Predictions of a model fitted to DFT for real and hypothetical materials (not simulated directly).

Calculations on non-crystalline 81.1In2O3·7.5P2O5·11.3SiO2 with ML-r²SCAN+rVV10 (remark: a learned potential made the glass) yield an elastic modulus (E) of 99 GPa.
Calculations on non-crystalline 60Y2O3·40Al2O3 with ML-r²SCAN+rVV10 (remark: a learned potential made the glass) yield an elastic modulus (E) of 118 GPa.
Calculations on amorphous Te58Pb42 oxide with ML-r²SCAN+rVV10 (remark: a learned potential made the glass) yield an elastic modulus (E) of 31.2 GPa.
Calculations on non-crystalline Sb2P9Te66S23 with ML-r²SCAN+rVV10 (remark: a learned potential made the glass) yield an elastic modulus (E) of 18.5 GPa.
With ML-r²SCAN+rVV10, we obtain for non-crystalline Ge9As10P20Se61 (remark: a learned potential made the glass) an elastic modulus (E) of 15.6 GPa.
Calculations on amorphous Nb24Te29S47 with ML-r²SCAN+rVV10 (remark: a learned potential made the glass) yield an elastic modulus (E) of 30.0 GPa.
Calculations on non-crystalline Ge51Te49 with ML-r²SCAN+rVV10 (remark: a learned potential made the glass) yield an elastic modulus (E) of 30.7 GPa.
With ML-r²SCAN+rVV10, we obtain for amorphous Zr59Al41 oxide (remark: a learned potential made the glass) an elastic modulus (E) of 145 GPa.
Calculations on non-crystalline 56TiO2·44SiO2 with ML-r²SCAN+rVV10 (remark: a learned potential made the glass) yield an elastic modulus (E) of 78 GPa.
Calculations on a-W70Ta16B14 with ML-DFT (r2SCAN) (remark: a learned potential made the glass; the modulus is about 15% above a fully relaxed glass's) yield an elastic modulus (E) of 236 GPa.
With ML-r²SCAN+rVV10, we obtain for non-crystalline Ge14Te33Se27S26 (remark: a learned potential made the glass) an elastic modulus (E) of 15.9 GPa.
Calculations on amorphous Si48La46Ti6 oxide with ML-r²SCAN+rVV10 (remark: a learned potential made the glass) yield an elastic modulus (E) of 76 GPa.
Calculations on a-Ni73Fe11P16 with ML-DFT (r2SCAN) (remark: a learned potential made the glass; the modulus is about 15% above a fully relaxed glass's) yield an elastic modulus (E) of 121 GPa.
With ML-r²SCAN+rVV10, we obtain for amorphous Mg37Al29P23Ir11 oxide (remark: a learned potential made the glass) an elastic modulus (E) of 103 GPa.
With ML-r²SCAN+rVV10, we obtain for non-crystalline Ti25B62H13 (1.688 g/cc) (remark: a learned potential made the glass) an elastic modulus (E) of 170 GPa.
Calculations on non-crystalline Si0.8Te0.2O1.24N0.507 with ML-r²SCAN+rVV10 (remark: a learned potential made the glass) yield an elastic modulus (E) of 93 GPa.
With ML-r²SCAN+rVV10, we obtain for amorphous Si56Te28Se16 (remark: a learned potential made the glass) an elastic modulus (E) of 36.0 GPa.
With ML-DFT (r2SCAN), we obtain for amorphous Ni69Fe20Zr11 (remark: a learned potential made the glass; the modulus is about 15% above a fully relaxed glass's) an elastic modulus (E) of 127 GPa.
With ML-r²SCAN+rVV10, we obtain for amorphous Al54Ta46 oxynitride with 43% N (remark: a learned potential made the glass) an elastic modulus (E) of 156 GPa.
Calculations on non-crystalline La0.64Hf0.28Zr0.08O1.44N0.16 with ML-r²SCAN+rVV10 (remark: a learned potential made the glass) yield an elastic modulus (E) of 94 GPa.
With ML-r²SCAN+rVV10, we obtain for amorphous Zn36Si24Sn21W19 oxide (remark: a learned potential made the glass) an elastic modulus (E) of 74 GPa.
Calculations on non-crystalline La35C65 (2.854 g/cc) with ML-r²SCAN+rVV10 (remark: a learned potential made the glass) yield an elastic modulus (E) of 146 GPa.
Calculations on a-Cu55Mg29Ti16 with ML-DFT (r2SCAN) (remark: a learned potential made the glass; the modulus is about 15% above a fully relaxed glass's) yield an elastic modulus (E) of 75 GPa.
With ML-r²SCAN+rVV10, we obtain for non-crystalline Ge9Si77Te14 (remark: a learned potential made the glass) an elastic modulus (E) of 75 GPa.
With ML-r²SCAN+rVV10, we obtain for non-crystalline Cr50Si18N13H19 (2.777 g/cc) (remark: a learned potential made the glass) an elastic modulus (E) of 232 GPa.
With ML-r²SCAN+rVV10, we obtain for non-crystalline Si0.59Hf0.41O1.405N0.396 (remark: a learned potential made the glass) an elastic modulus (E) of 115 GPa.
Calculations on amorphous Ta76Zr24 with ML-DFT (r2SCAN) (remark: a learned potential made the glass; the modulus is about 15% above a fully relaxed glass's) yield an elastic modulus (E) of 108 GPa.
Calculations on amorphous Co74Ti13B13 with ML-DFT (r2SCAN) (remark: a learned potential made the glass; the modulus is about 15% above a fully relaxed glass's) yield an elastic modulus (E) of 163 GPa.
With ML-r²SCAN+rVV10, we obtain for non-crystalline Sn24Te48Se28 (remark: a learned potential made the glass) an elastic modulus (E) of 20.8 GPa.
Calculations on amorphous Co67B20Fe13 with ML-DFT (r2SCAN) (remark: a learned potential made the glass; the modulus is about 15% above a fully relaxed glass's) yield an elastic modulus (E) of 180 GPa.
With ML-r²SCAN+rVV10, we obtain for non-crystalline Si0.94Mg0.06O0.685N0.837 (remark: a learned potential made the glass) an elastic modulus (E) of 173 GPa.
With ML-r²SCAN+rVV10, we obtain for non-crystalline 77.3HfO2·22.7Y2O3 (remark: a learned potential made the glass) an elastic modulus (E) of 135 GPa.